These calculated values have been blurred a little, so none is exact

Within approximate HSE06, the Zr<sub>Hf</sub>–C<sub>O</sub> center in monoclinic HfO<sub>2</sub> (No. 14) is found to have a binding energy (positive if they attract) (C_O(+3) + Zr_Hf(0) → C_O–Zr_Hf(+3)) of 0 eV.